1. RbYCdS3 (space group Cmcm): ML-DD-r2SCANH with spin-orbit coupling estimated band-gap energy 4.46 eV
2. AsN<sub>7</sub>O<sub>44</sub>Sr<sub>4</sub>Ta<sub>8</sub> (space group P-1): ML-r²SCAN CBM effective mass 7.2 m_0
3. Ga7Si14BiSb2 (space group C2/c): ML-r²SCAN average linear thermal expansion coefficient at 300 K 5.7 10⁻⁶/K
4. TiSb(PO4)3 (space group R-3): ML-r2SCAN+U CBM effective mass 6.4 m_0
5. Cd7GeRh16S32 (space group Fd-3m): ML-r2SCAN+rVV10 K<sub>0</sub> 110 GPa
6. Ac<sub>2</sub>BiC (space group P4/nmm), (001) surface plane: ML-RPBE RPBE-calculated adsorption energy E<sub>ads</sub> for OH -1.00 eV
7. Mo<sub>3</sub>Nb<sub>18</sub>Pd<sub>2</sub>Pt<sub>4</sub>Rh (space group P4/mmm), (101) surface plane: ML-r²SCAN surface energy 2.54 J/m2
8. Al<sub>2</sub>Ga<sub>3</sub> (space group R-3m), (10-14) surface plane: ML-r²SCAN vacuum work function 4.12 eV
9. CaLa<sub>2</sub>O<sub>4</sub> (space group Pnma): ML-HSE06 estimated band-gap energy 4.57 eV
10. BiF<sub>5</sub>O<sub>3</sub>Zn<sub>3</sub> (space group P2/m): ML-r2SCAN+rVV10 CBM effective mass 0.39 m_0
11. magnesium metaphosphate (MgP<sub>2</sub>O<sub>6</sub>) (space group Pbcn), Na on the Mg site, optimal growth conditions for forming the defect: ML-r2SCAN with HSE06 band edges (remark: further charges may be stable) defect formation enthalpy with the Fermi energy at midgap -0.48 eV
12. BaO<sub>8</sub>Sr<sub>3</sub> (space group Cmmm): ML-r2SCAN+rVV10 CBM effective mass 0.81 m_0